Estimated by a model fitted to DFT

crystal	system	method	complex binding energy for (O_As–Oᵢ)⁻ from O_As⁻ + Oᵢ⁰ (positive if bound) [eV]
zinc-blende GaAs	oxygen atom occupying an arsenic lattice site adjacent to the oxygen interstitial (O_As–Oᵢ)	ML-estimated HSE	0.91